Estimates, from a fitted model

For each compound: ML-estimated energy gap [electron volts]; ML-estimated θ_D [K]
Zr0.94Ge0.06SSe: 1.3 240
BaPt3O4: 0.60 273
Zn0.85Hg0.15S: 2.6 292
BaPr4Zr3TiS15: 1.4 303
Y2SeO2: 3.7 415
Cs6K6Mo6Cl2O23: 4.3 215
Tb3AgSnS7: 2.2 263
KHgAs0.6P0.4: 0.31 176
LiAlSi2N4: 6.1 970
Ga1.2Cu0.5Se2.5: 1.4 242
Si0.31Ge0.69: 1.0 422
Sr3SiI2: 1.2 188
LuAg2IrS4: 1.5 197
Li2MgS4Sn: 3.2 316
HgSc2S4 (Fd-3m, no. 227): 1.7 257
Nd0.9Sm0.1ClO: 4.6 315
Tm3MnFeS7 (P63, no. 173): 1.2 280
MnInYb4S8: 1.7 252
K0.96Rb0.04Cl: 8.3 224
Ge4P4Rh: 1.4 443
Ag2CdI4: 3.1 91.0
ZnO0.85S0.15 (P63mc, no. 186): 2.9 403
Sc0.3Tm0.7VO4: 3.5 443
Fe0.08Al1.92O3 (R-3c, no. 167): 4.7 943